Calculated results with some random noise added

wurtzite GaN, O substituting for N neighboring S substituting for N (O(N)–S(N)) by approximate hybrid DFT (HSE06) => (+2/0) thermodynamic transition level above the valence band edge 3.56 eV
monoclinic HfO2, La substituting for Hf neighboring Lu substituting for Hf (La(Hf)–Lu(Hf)) by approximate hybrid DFT (HSE06) (remark: the host may rearrange around La_Hf–Lu_Hf(+1); the host may rearrange around La_Hf(+1)) => complex binding energy for La(Hf) (q = +1) + Lu(Hf) (q = 0) → (La(Hf)-Lu(Hf)) (q = +1) (> 0 is attractive) 1.15 eV
theta-Al2O3 (C2/m), Ga on Al's site next to a vacancy of Al by approximate hybrid DFT (HSE06) (remark: Ga_Al–v_Al(-3) may not be converged) => (-2/-3) thermodynamic transition level above the valence band edge 2.63 eV
ordered Hf0.5Zr0.5O2 (Pc, No. 7), Al substituting for Zr neighboring Y substituting for Hf (Al(Zr)–Y(Hf)), alloy in an ordered configuration by approximate hybrid DFT (HSE06) => complex binding energy for EF at the CBM (> 0 is attractive) -0.1 eV
Ga1 In1 O4 Zn1 (P2/m, No. 10), Al substituting for Zn neighboring a vacancy on the O sublattice (Al(Zn)–V(O)), alloy in an ordered configuration by approximate hybrid DFT (HSE06) => complex binding energy for EF at midgap (> 0 is attractive) -0.81 eV
monoclinic ZrO2 (P21/c, No. 14), Sc substituting for Zr neighboring H in an interstitial position (Sc(Zr)–H(i)) by approximate hybrid DFT (HSE06) => complex binding energy for Sc(Zr) (q = -1) + H(i) (q = -1) → (Sc(Zr)-H(i)) (q = -2) (> 0 is attractive) -0.19 eV
4H-SiC, Mg substituting for Si neighboring N substituting for C (Mg(Si)–N(C)) by approximate hybrid DFT (HSE06) => (0/-1) thermodynamic transition level above the valence band edge 0.8 eV
cubic BAs (F-43m, No. 216), vacancy on the As sublattice neighboring a vacancy on the B sublattice (V(As)–V(B)) by approximate hybrid DFT (HSE06) (remark: v_As–v_B(-2) can rearrange into a lower defect; v_As–v_B can rearrange into a lower defect) => (-2/-3) thermodynamic transition level above the valence band edge 1.78 eV
zinc-blende GaAs (F-43m), Si on Ga's site next to a vacancy of As by approximate hybrid DFT (HSE06) (remark: Si_Ga–v_As can rearrange into a lower defect; v_As can rearrange into a lower defect) => complex binding energy for Si(Ga) (q = +1) + V(As) (q = -1) → (Si(Ga)-V(As)) (q = 0) (> 0 is attractive) 0.45 eV
zinc-blende Si0.5Ge0.5, B substituting for Si neighboring C substituting for Si (B(Si)–C(Si)), alloy in an ordered configuration by approximate hybrid DFT (HSE06) (remark: B_Si–C_Si(-1) can rearrange into a lower defect; B_Si(-1) can rearrange into a lower defect; C_Si(0) can rearrange into a lower defect) => complex binding energy for B(Si) (q = -1) + C(Si) (q = 0) → (B(Si)-C(Si)) (q = -1) (> 0 is attractive) -0.02 eV
Si-I, Zn at a substitutional site neighboring Ni in an interstitial position (Zn(Si)–Ni(i)) by approximate hybrid DFT (HSE06) (remark: at or just beyond a band edge in HSE06) => (+1/0) thermodynamic transition level above the valence band edge 0.13 eV
Hf1 O4 Si1 (I41/amd, No. 141), Y substituting for Hf neighboring Y substituting for Hf (Y(Hf)–Y(Hf)) by approximate hybrid DFT (HSE06) => complex binding energy for EF at the CBM (> 0 is attractive) -0.26 eV
wurtzite ZnO (P63mc, No. 186), V(Zn)-mediated Ti(Zn) diffusion, charge state 0 by approximate DFT (r2SCAN) => (0 0 1) in-plane migration barrier 1.23 eV
TiO2 (P42/mnm), N migration by the vacancy mechanism, rutile, on O's site, paired with a vacancy of O, charge +1 by approximate DFT (r2SCAN) (remark: The test that the top is a first-order saddle didn't settle) => 3D migration barrier 1.64 eV
rock-salt MgO, Na substituting for Mg neighboring Sc substituting for Mg (Na(Mg)–Sc(Mg)) by approximate hybrid DFT (HSE06) => complex binding energy for neutral pair from neutral constituents (> 0 is attractive) 7.11 eV
wurtzite AlN (P63mc, No. 186), Y substituting for Al neighboring H in an interstitial position (Y(Al)–H(i)) by approximate hybrid DFT (HSE06) => complex binding energy for neutral pair from neutral constituents (> 0 is attractive) -0.14 eV
cubic In2O3, Ga substituting for In neighboring Ti substituting for In (Ga(In)–Ti(In)) by approximate hybrid DFT (HSE06) => (+2/+1) thermodynamic transition level above the valence band edge 0.76 eV
zinc-blende ZnSe (F-43m, No. 216), interstitial Na diffusion, charge state +1 by approximate DFT (r2SCAN) => 3D migration barrier 0.75 eV
α-quartz SiO2, S substituting for O neighboring Na in an interstitial position (S(O)–Na(i)) by approximate hybrid DFT (HSE06) => (0/-1) thermodynamic transition level above the valence band edge 5.34 eV
SrTiO3 (I4/mcm), S migration by the vacancy mechanism, tetragonal, on O's site, paired with a vacancy of O, charge +2 by approximate DFT (r2SCAN) => 3D migration barrier 1.26 eV
beta-Ga2O3 (C2/m, No. 12), Li substituting for Ga neighboring Li substituting for Ga (Li(Ga)–Li(Ga)) by approximate hybrid DFT (HSE06) => complex binding energy for Li(Ga) (q = -1) + Li(Ga) (q = 0) → (Li(Ga)-Li(Ga)) (q = -1) (> 0 is attractive) 1.61 eV
rutile GeO2 (P42/mnm, No. 136), interstitial Br diffusion, charge state -1 by approximate hybrid DFT (HSE06) => 3D migration barrier 1.21 eV
zinc-blende ZnTe, vacancy on the Te sublattice (V(Te)) by approximate hybrid DFT (HSE06) (remark: v_Te can rearrange into a lower defect) => (+2/0) thermodynamic transition level above the valence band edge 1.12 eV
garnet Y3Al5O12 (Ia-3d, No. 230), interstitial P diffusion, charge state -1 by approximate hybrid DFT (HSE06) (remark: In r2SCAN a form with the displaced host atom further from the guest, or the host further rearranged, lies up to 0.3 eV below the lowest compact form) => 3D migration barrier 0.41 eV
diamond-cubic Ge (Fd-3m, No. 227), Si at a substitutional site neighboring Li in an interstitial position (Si(Ge)–Li(i)) by approximate hybrid DFT (HSE06) => complex binding energy for Si(Ge) (q = 0) + Li(i) (q = +1) → (Si(Ge)-Li(i)) (q = +1) (> 0 is attractive) -0.52 eV